Output of a DFT surrogate (not simulated directly).

At the ML-DFT (r2SCAN) level, Li$_{2}$ZnSiC$_{2}$ [I$\bar{4}$2d, no. 122] shows an E$_{f}$ of 0.0 eV atom⁻¹. At the ML model of the study of a defect (r2SCAN+rVV10, against HSE06's band edges) level, Sb incorporated on the O sublattice (Sb$_{\mathrm{O}}$) in NiO$_{2}$ [P$\bar{3}$m1, no. 164] (remark: further charges may be stable) shows a defect formation energy for a midgap Fermi level, minimized over the allowed atomic chemical potentials of 6.7 eV. At the ML-DFT (r2SCAN) level, KScP$_{2}$O$_{7}$ [P2$_{1}$, no. 4] shows a static relative permittivity of 8. According to ML-r2SCAN+rVV10 with HSE06 band edges, 1L h-BN contacted by molybdenum(110) (remark: this method failed a lab check) has an n-type barrier height of 2.1 eV. According to ML-DFT (r2SCAN), Cu$_{7}$ZnPt$_{4}$ [P$\bar{1}$, no. 2] has a shear modulus of 60 GPa. According to ML-DFT (r2SCAN), LiPtH3 [Pm-3m] has a plasma frequency ω$_{p}$ of 7.2 eV. At the ML-r2SCAN+rVV10 level, In4GeS2 [Cmcm] shows a shear modulus of 18 GPa. According to ML-r2SCAN+rVV10, C$_{5}$H$_{4}$N$_{2}$O$_{4}$Mg [P$\bar{1}$, no. 2] has a predicted band gap E$_{g}$ of 3.4 eV. At the ML-DFT (r2SCAN) level, Sr$_{3}$Y$_{4}$Sc$_{2}$Si$_{15}$Ni$_{9}$ [I4mm, no. 107] shows a room-temperature resistivity of 37 uOhm cm. At the ML-r2SCAN+rVV10 with HSE06 band edges level, Fm-3m Ag(111) on Fddd Er2SO4(001) (remark: this method failed a lab check; 4f levels left out) shows an n-type barrier height of 1.7 eV. According to ML-r2SCAN+rVV10, ScTeSe [C2/m, no. 12] has a compression modulus of 37 GPa. At the ML-DFT (r2SCAN) level, the ScNi$_{2}$/aluminum nitride (000$\bar{1}$) interface shows an areal energy density of the interface of 1.7 J/m². At the ML-r2SCAN+rVV10 level, the alumina(100) (C2/m)/copper gallium telluride (103) (I$\bar{4}$2d) interface (remark: this method failed a lab check) shows an ideal work of separation of 0.3 J/m². According to ML-r2SCAN with hybrid band edges, after melting in r2SCAN, amorphous Si0.7Nb0.3O1.84N0.2 on SiGe (remark: this method failed a lab check) has a CBO (barrier for electrons) of 1.4 eV. At the ML model of a dielectric-dependent hybrid with spin–orbit coupling level, the PbZr$_{0.75}$Ti$_{0.25}$O$_{3}$/La$_{0.5}$Bi$_{0.5}$InO$_{3}$ interface, pseudomorphic on La$_{0.5}$Bi$_{0.5}$Al$_{0.25}$Sc$_{0.75}$O$_{3}$(001) (remark: this method failed a lab check) shows a hole barrier from the first layer into the second layer of 0.2 eV. According to ML-hybrid DFT (HSE06), Ba$_{3}$Al$_{4}$O$_{9}$ [P$\bar{1}$, no. 2] has an ε$_{∞}$ of 2.8. At the ML-r2SCAN+rVV10 level, bilayer SnTe2 (remark: this method failed a lab check) shows a W$_{sep}$ of 0.32 J/m². At the ML-DFT (r2SCAN) level, amorphous Se$_{89}$Ta$_{11}$ (remark: a learned potential made the glass) shows a static relative permittivity ε$_{r}$ of 10. According to ML-r2SCAN+rVV10, Sr$_{5}$Y$_{5}$In$_{4}$Sb$_{6}$Pt$_{6}$ [Cm, no. 8] has a predicted band gap E$_{g}$ of 0.0 eV. At the ML-DFT (r2SCAN) level, TbNi6Ge4 [R-3m] shows a compression modulus of 154 GPa. At the ML-r2SCAN+rVV10 with HSE06 band edges level, a trititanium aluminide (10$\bar{1}$0) (P6$_{3}$/mmc) contact on Si$_{3}$Ge(110) (P$\bar{4}$m2) [diamond structure (100)] (remark: this method failed a lab check) shows an n-type barrier height of 0.4 eV. According to ML-DFT (r2SCAN), the (001) face of CeZn$_{2}$Mn$_{2}$ [I4/mmm, no. 139] has a surface energy per unit area of 1.4 J/m². According to ML-DFT (r2SCAN), a-SiO$_{2}$/(Ge,Sr)O$_{x}$/a-HfO$_{2}$ (Ge:Sr = 75:25 in the interlayer) (remark: a learned potential made the glass; this method failed a lab check; the HfO2 is largely crystalline) has a ΔV$_{th}$ of -0.41 V. According to ML-DFT (r2SCAN), LiMg4Mn3PtRh3 [Cmcm] has a shear modulus of 57 GPa. According to an ML model of a dielectric-dependent hybrid with spin–orbit coupling, the lanthanum scandate/LaAl$_{0.75}$Lu$_{0.25}$O$_{3}$ interface, pseudomorphic on LSAT(001) (remark: this method failed a lab check) has a hole barrier from the first layer into the second layer of -0.1 eV. According to ML-DFT (r2SCAN), BaSrAu [C2/m, no. 12] has an E$_{f}$ of -0.6 eV atom⁻¹. At the ML-r2SCAN+rVV10 level, Cs$_{2}$Na$_{2}$HgAs$_{2}$ [R$\bar{3}$m, no. 166] shows a hole effective mass of 1.5 m0. According to ML-r2SCAN+rVV10, ScHf$_{2}$Te$_{4}$ [C2/m, no. 12] (remark: without LO-TO splitting) has a highest-frequency Γ mode without LO–TO splitting of 218 cm^-1. At the ML-DFT (r2SCAN) level, amorphous Co$_{49}$Nb$_{20}$Ni$_{21}$Te$_{10}$ (remark: a learned potential made the glass) shows a mass density ρ$_{m}$ of 8.8 g/cm³. At the ML-r2SCAN+rVV10 level, Ag(001) on Si-ended V3Si(111) (A15 structure) (remark: this method failed a lab check) shows an ideal work of separation of 2.4 J/m². According to ML-DFT (r2SCAN), the (10$\bar{1}$2) face of Ti$_{2}$Tl$_{3}$Cu [P$\bar{3}$m1, no. 164] has a surface energy per unit area of 0.7 J/m². According to ML-r2SCAN+rVV10, the (010) surface of Bi16Se21O3 [Cc] (from the bulk band edges) has a valence band maximum below the vacuum level of 5.3 eV.